Machine-learning estimates (not simulated directly):

Task: estimate the ML-r2SCAN+rVV10 with HSE06 band edges result for P-3m1 Sc2C(01-11) on Cmme Pb2OClF(001) (remark: this method failed a lab check).
Answer: electron barrier 0.29 eV

Q: What does ML-r2SCAN+rVV10 give for amorphous ZnO–SnO2–Ga2O3 (80 mol% ZnO, 14.7 mol% SnO2, 5.3 mol% Ga2O3) (remark: a learned potential made the glass)?
A: The Young's modulus is 101 GPa.

Task: estimate the ML-DFT (LDA) result for the (101) surface of SrCa2Be2ZnSi3 in Cmcm.
Answer: work function 3.78 eV

Task: estimate the ML-r2SCAN+rVV10 result for the interface between Pb(111) and WO3(001) (monoclinic tungsten trioxide type) (remark: this method failed a lab check).
Answer: work of separation 0.57 J/m²

Q: What does ML-DFT (r2SCAN) give for Al3ErGaIr3O12 in P-1, triclinic (300 K)?
A: The isotopically pure lattice thermal conductivity is 7.3 W/(m K).

Q: What does ML-r2SCAN+rVV10 give for V(110) on HfSi(111) (FeB structure) (remark: this method failed a lab check)?
A: The work of separation is 4.18 J/m².

Q: What does ML-DFT (r2SCAN) give for HfIr4Zr5 in C2/m, monoclinic?
A: The plasma frequency is 3.34 eV.

Q: What does ML-r2SCAN+rVV10 give for P-3m1 CaMg2As2(10-11) on Pnnm RuSb2(010) (remark: this method failed a lab check)?
A: The work of separation is 0.59 J/m².

Task: estimate the ML-r2SCAN+rVV10 result for amorphous Si20Te8Se72 (at.%) (remark: a learned potential made the glass).
Answer: density 3.84 g/cm³

Task: estimate the ML-r2SCAN+U result for F3FeNa2O4S in Pbcn, orthorhombic (remark: without LO-TO splitting).
Answer: top optical phonon 1243 cm-1

Q: What does ML-r2SCAN+rVV10 give for As4Cd6In5NaS8 in R3m, rhombohedral?
A: The shear modulus is 19.4 GPa.

Q: What does ML-r2SCAN+rVV10 give for BL NbFeTe5 (remark: this method failed a lab check)?
A: The work of separation is 0.354 J/m².